Machine-learning estimates, not calculations

{"compound": "rhombohedral LAO", "space_group": "R-3c", "system": "La vacancy complexed with P replacing Al", "method": "ML-predicted HSE", "remark": "shallow levels aren't counted", "transition level above valence band (+1/0) [eV]": 0.4}
{"compound": "sapphire (aluminum oxide)", "system": "interstitial Li complexed with interstitial Fe", "method": "ML-predicted HSE", "remark": "shallow levels aren't counted", "transition level above valence band (+4/+3) [eV]": 1.14}
{"compound": "wurtzite gallium(III) nitride", "system": "Sc replacing Ga complexed with La replacing Ga", "method": "ML-estimated HSE", "remark": "shallow levels aren't counted", "transition level above valence band (+1/0) [eV]": 0.23}
{"compound": "carbon", "space_group": "Fd-3m", "system": "interstitial N complexed with a Ge substitutional", "method": "estimated HSE", "remark": "shallow levels aren't counted", "transition level above valence band (0/-1) [eV]": 3.16}
{"compound": "baddeleyite (zirconium dioxide)", "system": "Li replacing Zr complexed with Ge replacing Zr", "method": "ML-predicted HSE", "remark": "shallow levels aren't counted", "transition level above valence band (-3/-5) [eV]": 4.26}
{"compound": "α-quartz SiO2", "space_group": "P3221", "system": "Se on O's site next to Zn on Si's site", "method": "estimated HSE", "remark": "shallow levels aren't counted", "transition level above valence band (+1/0) [eV]": 2.21}
{"compound": "monoclinic hafnia", "system": "interstitial F complexed with interstitial C", "method": "ML-predicted HSE", "remark": "shallow levels aren't counted", "transition level above valence band (+3/+1) [eV]": 2.93}
{"compound": "diamond cubic Si", "space_group": "Fd-3m", "system": "interstitial N next to interstitial Na", "method": "ML-HSE", "remark": "shallow levels aren't counted", "transition level above valence band (+1/0) [eV]": 0.26}
{"compound": "argutite (germania)", "system": "Sn replacing Ge complexed with N replacing O", "method": "ML-HSE", "remark": "shallow levels aren't counted", "transition level above valence band (0/-1) [eV]": 2.17}
{"compound": "ordered Hf0.5Zr0.5O2", "space_group": "Pc", "system": "Sc replacing Hf complexed with Na replacing Hf, an ordered alloy", "method": "surrogate HSE", "remark": "shallow levels aren't counted", "transition level above valence band (-2/-4) [eV]": 1.85}
{"compound": "4H-silicon carbide", "system": "Ti replacing Si complexed with a C-on-Si antisite defect", "method": "estimated HSE", "remark": "shallow levels aren't counted", "transition level above valence band (0/-1) [eV]": 2.83}
{"compound": "h-boron nitride", "system": "interstitial N complexed with P replacing N", "method": "estimated HSE", "remark": "shallow levels aren't counted", "transition level above valence band (-1/-3) [eV]": 5.15}